Estimates, from a fitted model

For each compound: ML-estimated Debye temperature [K]; ML-estimated polycrystalline bulk modulus [GPa]
V0.11W0.89 | 373 300
Co0.9Mn0.1S1.33 | 414 110
GaSc2 | 360 77
Co3PrP | 339 130
Nb0.35Al0.65 | 515 140
LaNbAsO | 296 110
GaLi2CS4 | 301 32
Ba2Pr0.75Y0.25Cu3S6.85 | 275 58
CuTa1.96Nb0.04O6 | 435 190
PbCo3Sc12O3 | 339 110
SrPr2Ge2 | 247 53
RhIn5Eu | 212 68
DyBW4 | 330 240
CrAs2 (chromium diarsenide) | 431 120
B1.19Mo5P1.81 | 489 280
Mn0.2Se0.8 | 205 33